These calculated values have been blurred a little, so none is exact

| compound | symmetry | system | functional | remark | result |
|---|---|---|---|---|---|
| wurtzite ZnO | - | Sn in place of one Zn atom beside a Mg_Zn substitution | approximate HSE06 | at or just beyond a band edge in HSE06 | transition level above valence band (+1/0) 2.95 eV |
| diamond cubic Si | Fd-3m | first-neighbour pair formed by one O atom in an interstitial position and S on the Si sublattice | approximate HSE06 | - | transition level above valence band (+2/+1) 0.85 eV |
| α-quartz SiO2 | - | B substituting for Si immediately neighbouring interstitial K | approximate HSE06 | - | E(+1/0) − E_VBM 1.44 eV |
| corundum (Al2O3) | - | complex of magnesium substituting for aluminum and a Cu_i interstitial | approximate HSE06 | Mg_Al–Cu_i can rearrange into a lower defect | energy of the +1/0 transition above the valence band top 3.55 eV |
| bixbyite Sc2O3 | - | missing scandium atom | approximate HSE06 | the host may rearrange around v_Sc(+1) | ε(+1/0) − E_V 1.34 eV |
| rutile GeO2 | - | nearest-neighbour configuration of the Ga-on-Ge substitution and As occupying one Ge site | approximate HSE06 | at or just beyond a band edge in HSE06 | E(0/-2) − E_VBM 3.75 eV |
| wurtzite BeO | - | Be vacancy paired with a V_Be vacancy | approximate HSE06 | v_Be–v_Be(+2) can rearrange into a lower defect; v_Be–v_Be(+1) can rearrange into a lower defect; the host may rearrange around v_Be–v_Be(+1); v_Be–v_Be can rearrange into a lower defect | ε(+2/+1) above the valence band maximum -0.16 eV |
| h-BN | P63/mmc | H_i interstitial beside a Si_B substitution | approximate HSE06 | - | transition level above valence band (+2/0) 1.47 eV |
| HfSiO4 | I41/amd | complex of the V_O defect and a vacancy left by a missing Si atom at nearest-neighbour separation | approximate HSE06 | the host may rearrange around v_O–v_Si(-4); v_O–v_Si(-4) may not be converged; v_O–v_Si can rearrange into a lower defect | thermodynamic charge transition level (-3/-4) from the valence band 7.02 eV |
| InGaZnO4 | P2/m | Li replacing a Zn atom next to a Sn atom occupying an In site, an ordered alloy | approximate HSE06 | - | transition level above valence band (+2/+1) -0.19 eV |
| beta-Ga2O3 | C2/m | Fe_Ga-N_O pair | approximate HSE06 | - | transition level for 0/-1 relative to the VBM 2.68 eV |
| hexagonal La2O3 | - | nearest-neighbor pair of Ge at a La site and F on the O site | approximate HSE06 | the host may rearrange around F_O–Ge_La(-2) | -2/-4 thermodynamic level (from VBM) 4.48 eV |